Estimates for ideal, clean interfaces

Compound	Functional	Remark	Work of separation [J/m²]
P63/mmc Co(0001) on Pm-3m BaMoO3(100)	ML-estimated r²SCAN+rVV10	-	2.27
I4/mmm In(101) on P4/mmm SrNb4O6(001)	ML-estimated r²SCAN+rVV10	-	0.9
Ta(110) on top of W-ended WC(0001)	ML-estimated r²SCAN+rVV10	this method has passed no lab check, and failed one on pairs that react	5.59
P63/mmc ZrNi3(0001) on I4/mmm Pt2Si(101)	ML-estimated r²SCAN+rVV10	-	3.46
P6$_{3}$/mmc BaAgP(10$\bar{1}$0)/P3$_{1}$21 Te(10$\bar{1}$0)	ML-estimated r²SCAN+rVV10	-	0.75
Pm$\bar{3}$m ZrRu(100)/Pm$\bar{3}$m PbTiO$_{3}$(110)	ML-estimated r²SCAN+rVV10	this method failed a lab check: work of separation	3.37
Pm$\bar{3}$n Cr$_{3}$Si(100)/P6$_{3}$/mmc Zn(0001)	ML-estimated r²SCAN+rVV10	-	2.92
Fd$\bar{3}$m SrPd$_{2}$(110)/I$\bar{4}$2d CuInS$_{2}$(110)	ML-estimated r²SCAN+rVV10	this method failed a lab check: work of separation	1.73
I4$_{1}$/amd YSi$_{2}$(103)/Im$\bar{3}$m Na(110)	ML-estimated r²SCAN+rVV10	-	1.02
Pnnm Pd$_{2}$B(010)/P6$_{3}$/mmc Ti$_{3}$SiC$_{2}$(10$\bar{1}$2)	ML-estimated r²SCAN+rVV10	-	3.08
F$\bar{4}$3m LiAlSi(110)/F$\bar{4}$3m GaSb(100)	ML-estimated r²SCAN+rVV10	-	0.95
P6$_{3}$/mmc Zn(0001)/C2/m ZnV$_{2}$O$_{6}$(001)	ML-estimated r²SCAN+rVV10	this method failed a lab check: work of separation	0.48